These calculated values have been blurred a little, so none is exact.

For ML GaS on a Bi(01-12) electrode, approximate r²SCAN+rVV10 gives the unrelaxed interfacial cleavage energy as about 0.2 J m-2.
Approximate r²SCAN+rVV10 unrelaxed interfacial cleavage energy for ML GaSe on a Cu(100) electrode: 0.91 J m-2.
The unrelaxed interfacial cleavage energy obtained with approximate r²SCAN+rVV10 for monolayer HfS2 on Ca2N is 2.77 J m-2.
Going by approximate r2SCAN meta-GGA, the work of separation with slabs frozen at the interface geometry for crystalline Mo on amorphous HfSiO4 (remark: a learned potential made the glass) should be about 1.16 J m-2.
The short answer is that the approximate r2SCAN meta-GGA work of separation with slabs frozen at the interface geometry for the a-HfO2/crystalline Re interface (remark: a learned potential made the glass) is about 1.72 J m-2.
In the approximate r²SCAN+rVV10 description of ML MoSe2 on a Ni(100) electrode, the unrelaxed interfacial cleavage energy is about 1.80 J m-2.
The table lists the approximate r2SCAN meta-GGA work of separation with slabs frozen at the interface geometry for the a-SiO2/IrMo interface (remark: a learned potential made the glass) as 1.82 J m-2.
Note that the approximate r2SCAN meta-GGA work of separation with slabs frozen at the interface geometry for the a-Al2O3/Nb3Al interface (remark: a learned potential made the glass) is about 2.3 J m-2.
Approximate r2SCAN meta-GGA predicts the work of separation with slabs frozen at the interface geometry for crystalline Ta3HfC4 on amorphous HfO2 (remark: a learned potential made the glass) to be about 2.1 J m-2.
For the unrelaxed interfacial cleavage energy of monolayer BiOCl on 1T-TaSe2, approximate r²SCAN+rVV10 yields about 0.06 J m-2.
